Machine-learning estimates, not calculations

At the surrogate r²SCAN+rVV10 level, the TlAgTe(001)/Ba5Nb4O15(0001) interface shows a work of separation of 0.48 J/m². According to surrogate r²SCAN+rVV10, the HfTe3(001)/SrPd2(100) interface has a work of separation of 1.53 J/m². At the surrogate r²SCAN+rVV10 level, the YAg(111)/AlP(111)A interface (remark: this method failed a lab check: work of separation) shows a work of separation of 2.2 J/m². At the surrogate r²SCAN+rVV10 level, Pm-3m TbMg(100) on P63/mmc Zr2N2S(0001) (remark: this method failed a lab check: work of separation) shows a work of separation of 2.57 J/m². At the surrogate r²SCAN+rVV10 level, Hf(0001)/MoB(112) (remark: this method has passed no lab check, and failed one on pairs that react) shows a work of separation of 4.53 J/m². At the surrogate r²SCAN+rVV10 level, Pm-3m Po(100) on I4/mmm Th2N2Te(103) (remark: this method failed a lab check: work of separation) shows a work of separation of 0.59 J/m². At the surrogate r²SCAN+rVV10 level, the Tb(10-11)/TiO2(101) (I4_1/amd) interface (remark: this method failed a lab check: work of separation) shows a work of separation of 2.74 J/m². At the surrogate r²SCAN+rVV10 level, the InGaO3(10-12)/BaHI(001) interface shows a work of separation of 0.52 J/m². According to surrogate r²SCAN+rVV10, the MoGe2(001)/TaP(101) interface has a work of separation of 3.01 J/m². At the surrogate r²SCAN+rVV10 level, the Ca2Ge(001)/BeSiN2(010) interface shows a work of separation of 1.38 J/m². According to surrogate r²SCAN+rVV10, the Ba3Nb2O8(0001)/K2Te(111) interface has a work of separation of 0.75 J/m². At the surrogate r²SCAN+rVV10 level, Ni(001) on LaPO4(001) (monazite structure) (remark: this method failed a lab check: a work of adhesion's change between two substrates) shows a work of separation of 1.14 J/m². According to surrogate r²SCAN+rVV10, the Ba2ZrO4(001)/SrSnO3(010) interface has a work of separation of 2.8 J/m². According to surrogate r²SCAN+rVV10, R-3m As(0001) on P-3m1 AgScSe2(10-10) (remark: this method failed a lab check: work of separation) has a work of separation of 0.46 J/m². According to surrogate r²SCAN+rVV10, the CaCO3(10-14)/MgCN2(01-12) interface has a work of separation of 0.93 J/m². According to surrogate r²SCAN+rVV10, the V2C(010)/SrSiO3(11-1) interface (remark: this method failed a lab check: work of separation) has a work of separation of 1.16 J/m².